Estimated by a model fitted to DFT

Formula & System & Method & Charge-neutral pair binding energy [eV] \\
\hline
rhombohedral perovskite LaAlO3 & 1NN complex of the Sr_La substitutional defect with Cl at an interstitial site & ML-predicted HSE06 & 2.35 \\